Neural-network predictions for possibly hypothetical materials (not calculations):

Calculations on LiBe2Al2S5 (Pmn21) with ML-r2SCAN meta-GGA yield a G of 34.6 GPa.
With ML-r2SCAN meta-GGA, we obtain for Lu<sub>2</sub>Sc<sub>2</sub>BeCuO<sub>8</sub> (P-1) a G of 74 GPa.
With ML-r2SCAN+rVV10, we obtain for CuClS<sub>3</sub> (R-3) a G of 12.6 GPa.
With ML-r2SCAN meta-GGA, we obtain for Sr<sub>2</sub>Si (distrontium silicide) (Fm-3m) a G of 19.2 GPa.
Calculations on Ta<sub>3</sub>InC<sub>2</sub>S<sub>2</sub> (P6<sub>3</sub>/mmc) with ML-r2SCAN+rVV10 yield a G of 62 GPa.
Calculations on Bi<sub>7</sub>MnV<sub>8</sub>O<sub>32</sub> (P1) with ML-r2SCAN meta-GGA yield a G of 35.8 GPa.
Calculations on Na2MgZnSb2 (Ibam) with ML-r2SCAN+rVV10 yield a G of 17.5 GPa.
Calculations on KCr<sub>2</sub>Te<sub>4</sub> (R-3m) with ML-r2SCAN+D4 yield a G of 12.9 GPa.
With ML-r2SCAN meta-GGA, we obtain for Cu<sub>8</sub>Ga<sub>7</sub>RhO<sub>16</sub> (P1) a G of 30.0 GPa.
With ML-r2SCAN meta-GGA, we obtain for W2NiCu (P-3) a G of 98 GPa.
With ML-r2SCAN meta-GGA, we obtain for Sc<sub>2</sub>Os<sub>3</sub>In (P-3m1) a G of 75 GPa.
Calculations on Ta6Nb4V2N3O35 (C2/m) with ML-r2SCAN+rVV10 yield a G of 57 GPa.